Surrogate-model predictions

Within surrogate r²SCAN+rVV10, tetragonal TiAlN2(001) [rock salt (100)] on top of CaCu5-type YCo5(10-10) is found to have an ideal work of separation of 3.38 J/m².
Within surrogate r²SCAN+rVV10, tetragonal PrOI(001) on top of monoclinic NdS2(010) is found to have an ideal work of separation of 0.28 J/m².
Within surrogate r²SCAN+rVV10, cubic PbTe(100) on top of cubic FeSi(110) is found to have an ideal work of separation of 1.1 J/m².
Within surrogate r²SCAN+rVV10, tetragonal Ta2Ni(110) on top of rhombohedral AlF3(0001) (remark: this method failed a lab check: work of separation) is found to have an ideal work of separation of 1.57 J/m².
Within surrogate r²SCAN+rVV10, monoclinic NdSe2(100) on top of cubic LaN(100) is found to have an ideal work of separation of 0.8 J/m².
Within surrogate r²SCAN+rVV10, Au(001) on MgB-ended MgB2(10−14) (aluminium diboride structure) (remark: this method has passed no lab check, and failed one on pairs that react) is found to have an ideal work of separation of 2.65 J/m².
tetragonal Mn2Au(001) on top of orthorhombic RuGa2(001) was studied in surrogate r²SCAN+rVV10 (remark: this method failed a lab check: work of separation), where its ideal work of separation equals 2.96 J/m².
Within surrogate r²SCAN+rVV10, tetragonal MoO2(101) on top of tetragonal FePd(101) is found to have an ideal work of separation of 2.01 J/m².